At the ML-DFT-r2SCAN level, BeCr₂FeHg₆Rh₉ (C2) shows a predicted band gap of 0.0 eV.
At the ML-DFT-r2SCAN level, F-terminated diamond(110) contacted by osmium shows an interface energy of -1.1 J/m².
According to ML-DD-RSH-CAM, a vacant Ta site (Va(Ta)) in Tb₆Ta₃Ga₆Sb₃Os₂O₃₈ (Cmmm) (remark: further charges may be stable; 4f levels left out) has a transition level above valence band (+1/0) of 1.3 eV.
According to ML-DFT-r2SCAN, Gd2YAlIn2N6 (Pc) has a bulk modulus of 144 GPa.
According to ML-DFT-r2SCAN, Ba₃HfMn₂IrO₁₄ (C2/m) has a hole mass of 6 m_e.
According to ML-DFT-r2SCAN, Ti₄InGe₇ (I-4m2) has a predicted band gap of 0.0 eV.
At the ML-r2SCAN+rVV10 level, platinum(111) (Fm-3m) grown on LaGa₂(0001) (P6/mmm) (remark: this method failed a lab check) shows a work of separation of 4.3 J/m².
According to ML-DFT-HSE06, NaLiCd2In2F12 (P312) has a predicted band gap of 6.1 eV.
According to ML-r2SCAN+rVV10, tantalum nitride (100)/ML bismuth selenide has a unrelaxed work of separation of 2.7 J/m².
At the ML-DFT-HSE06 level, glassy SiO₂-La₂O₃ (molar ratio 87:13) (remark: a learned potential made the glass) shows a predicted gap with tail states of 5.8 eV.
At the ML-DFT-r2SCAN level, Lu₂Zr₅O₁₃ (R3) shows a static permittivity of 26.
At the ML-r2SCAN+rVV10 level, Zn₂GaGeSiAs₅ (C222₁) shows a bulk modulus of 76 GPa.
At the ML-r2SCAN+rVV10 level, CsInSe₂ (R-3m) (temperature: 300) shows a mean lattice thermal conductivity with one isotope of each element at 300 K by the Boltzmann equation in r2SCAN of 1.5 W/(m K).
At the ML-DFT-HSE06 level, an O-on-Ba antisite defect (O(Ba)) in MgBa₃O₄ (P1) (remark: further charges may be stable) shows a transition level above valence band (0/-1) of 1.2 eV.
According to ML-DFT-r2SCAN, Pd₂Pt₈Sb (C2/m) has a shear modulus of 52 GPa.
At the ML-DFT-r2SCAN level, Y₃Ti on a-Al₂O₃ (remark: a learned potential made the glass; this method failed a lab check) shows an effective work function of 3.4 eV.
At the ML-DFT-r2SCAN level, the (111) surface of Ti7TaC8 (Fm-3m) shows a surface energy of 3.6 J/m².
According to an ML model of a dielectric-dependent hybrid + spin-orbit coupling, CaSnO3/CaHfO3 on SrZr0.5Ti0.5O3(001) (remark: this method failed a lab check) has a hole barrier from the first layer into the second of -0.4 eV.
According to ML-r2SCAN+U, the (001) surface of SrMo2O2(P2O7)2 (P21/c) (from the bulk band edges) has an ionization potential of 8.0 eV.
According to ML-DFT-r2SCAN, Y₄Ta₁₂O₃₅Se (Cm) has a mean electron mass of 1.6 electron masses.
At the ML-DFT-r2SCAN level, Ag₂MgIn₂Se₅ (P6₃/mmc) shows a predicted band gap of 0.0 eV.
According to ML-DFT-r2SCAN, PaNiAs (P-6m2) has a shear modulus of 67 GPa.
According to ML-DFT-r2SCAN, glassy ZrO₂–SiO₂–Ta₂O₅ (50.5 mol% ZrO₂, 39.6 mol% SiO₂, 9.9 mol% Ta₂O₅) (remark: a learned potential made the glass) has a static dielectric constant of 13.
According to ML-HSE06 + spin-orbit coupling, the In₀.₄₃₇₅Ga₀.₅₆₂₅As/indium phosphide heterojunction, (001) orientation, at the in-plane lattice constant of GaSb (remark: this method failed a lab check) has a hole barrier from the first layer into the second of 0.4 eV.